Estimates from a network trained on simulations (not calculations).

ML-r2SCAN+rVV10 run on amorphous Al72Hf28 oxynitride with 19% N (remark: a learned potential made the glass) finished: density = 5.42 g/cm3
ML-r2SCAN meta-GGA run on monoclinic TiAs2P2O12 [C2] finished: mh = 5.1 m_e
ML-r2SCAN meta-GGA run on cubic CrBa4 [Im-3m] finished: E_f = 0.19 eV/atom
ML-HSE06 hybrid DFT run on tetragonal K2CuCl5 [I4mm] finished: estimated bandgap energy = 1.17 eV
ML-r2SCAN+rVV10 run on Sc2Hg3In3 [Pmmm] finished: E_f = -0.38 eV/atom
ML-r2SCAN meta-GGA run on hexagonal TiRhZn [P-62m] finished: estimated bandgap energy = 0.00 eV
ML-r2SCAN meta-GGA run on MnAgZn3 [Cmcm], (001) surface finished: ΔE_H* (r2SCAN) = -0.04 eV
ML-r2SCAN meta-GGA run on PdYPaSe6 [P-31c] finished: average electron effective mass = 2.45 m_e